Estimates, from a fitted model

Table. ML-estimated forbidden gap [electron volts].
Li2.9As0.7Se0.1: 2.10
K0.08Na0.92Cl: 8.30
Sr0.6Sn0.4S: 2.07
CuTa0.1Nb0.9N2: 1.39
Cs0.1K0.9AlSe2: 3.47
SrLi2SiS4 (I-42m): 4.35
BaLa2Se4: 2.19
Ta2Rb3Te11As: 0.82
Sr4Sb3Se8Cl: 1.38
CaAs4O11: 4.37
SbF5: 6.38
Sc2H6S3O12: 6.43
W0.84Nb0.16O3: 3.00
BiBrO4SbY: 2.19
Cs4ZrSc2Se7: 1.83
Zn0.43Cd0.57Te: 1.83
PbFCl0.57I0.43: 3.50
BeLi7AsP2: 1.96
ReTb2I2O4: 1.71
Ba1.96Cu3NaS5Sn0.04: 0.43
Ag4HgSe3: 0.62
C4H19Cs19Hg7N4S0.1Se18.9: 2.08
HgNiGeTe4: 0.42
Sr2Cu0.88Mg0.12WO6: 2.43